Calculated results with some random noise added

Crystal; Symmetry; System; Theory; Remark; Result
monoclinic aluminium oxide; C2/m, #12; In interstitial migration, θ-phase, +1 charge state; approximate hybrid DFT (HSE06); -; migration barrier (along [0 1 0]) 1.31 eV
cubic SiGe; F-43m, #216; Mn interstitial migration, ordered zinc-blende, neutral, unpaired electrons: 3; approximate DFT (r2SCAN); -; migration barrier (in all three dimensions) 0.58 eV
aluminum nitride; -; migration of the B_Al–V_Al pair, -3 charge state; approximate DFT (r2SCAN); -; migration barrier (within the (0 0 1) plane) 1.7 eV
SiC; P63mc; Zn migration by the interstitial mechanism, 4H, charge 0; approximate DFT (r2SCAN); -; migration barrier (within the (0 0 1) plane) 0.28 eV
BeO; P63mc; In migration by the interstitial mechanism, wurtzite, charge +1; approximate hybrid DFT (HSE06); -; migration barrier (in all three dimensions) 2.19 eV
gallium(III) phosphide; -; Ni interstitial migration, neutral; approximate hybrid DFT (HSE06); -; migration barrier (in all three dimensions) 0.82 eV
Si; Fd-3m; H migration by the interstitial mechanism, diamond-cubic, charge -1; approximate hybrid DFT (HSE06); -; migration barrier (in all three dimensions) 0.78 eV
hexagonal cobalt; P6_3/mmc, #194; migration of the Au_Co–V_Co pair, hcp; approximate DFT (r2SCAN); -; migration barrier (in all three dimensions) 0.49 eV
cubic zirconium mononitride; Fm-3m, #225; migration of the W_Zr–V_Zr pair, rock-salt; approximate DFT (r2SCAN); The lowest form has the vacancy as far from the guest as the definition allows, so they may repel, and be kept together only by the definition; migration barrier (in all three dimensions) 4.04 eV
trigonal germanium oxide; P3_121, #152; W interstitial migration, α-quartz, +2 charge state; approximate hybrid DFT (HSE06); "r2SCAN's barrier changed by +0.51 eV from the smaller supercell to the larger, so it may not be converged in the cell's size; In r2SCAN a form with the displaced host atom further from the guest, or the host further rearranged, lies up to 0.1 eV below the lowest compact form"; migration barrier (along [0 0 1]) 1.97 eV
AlAs; F-43m; vanadium migration by the interstitial mechanism, zinc-blende, charge 0, unpaired electrons: 5; approximate DFT (r2SCAN); -; migration barrier (in all three dimensions) 0.68 eV
trigonal silicon dioxide; P3_221, #154; Pd interstitial migration, α-quartz, neutral; approximate DFT (r2SCAN); -; migration barrier (along [0 0 1]) 0.07 eV
monoclinic IGZO; P2/m, #10; Ti interstitial migration, ordered crystalline, +4 charge state; approximate hybrid DFT (HSE06); In r2SCAN a form with the displaced host atom further from the guest, or the host further rearranged, lies up to 0.9 eV below the lowest compact form; migration barrier (along [0 1 0]) 1.69 eV
orthorhombic nickel monosilicide; Pnma, #62; migration of the W_Ni–V_Ni pair, orthorhombic; approximate DFT (r2SCAN); -; migration barrier (along [0 1 0]) 1.82 eV
CaF2; Fm-3m; Na migration by the interstitial mechanism, fluorite-type, charge +1; approximate DFT (r2SCAN); -; migration barrier (in all three dimensions) 2.43 eV
MgO; Fm-3m; As migration by the interstitial mechanism, rock-salt, charge -1; approximate DFT (r2SCAN); -; migration barrier (in all three dimensions) 0.89 eV
hexagonal boron nitride; P6_3/mmc, #194; Au interstitial migration, hexagonal, -1 charge state; approximate DFT (r2SCAN); -; migration barrier (within the (0 0 1) plane) 0.05 eV
trigonal lanthanum(III) oxide; P-3m1, #164; Au interstitial migration, hexagonal, -1 charge state; approximate DFT (r2SCAN); In r2SCAN a form with the displaced host atom further from the guest, or the host further rearranged, lies up to 0.2 eV below the lowest compact form; migration barrier (within the (0 0 1) plane) 1.23 eV
cubic carbon; Fd-3m, #227; O interstitial migration, diamond-cubic, neutral; approximate hybrid DFT (HSE06); -; migration barrier (in all three dimensions) 3.57 eV
monoclinic hafnium dioxide; P2_1/c, #14; In interstitial migration, monoclinic, +3 charge state; approximate hybrid DFT (HSE06); -; migration barrier (within the (-1 0 2) plane) 1.54 eV
zinc telluride; -; Ta interstitial migration, +1 charge state, unpaired electrons: 2; approximate hybrid DFT (HSE06); The search reached its limit of time before it had tried every likely hop, so a lower path is likelier than usual; migration barrier (in all three dimensions) 0.8 eV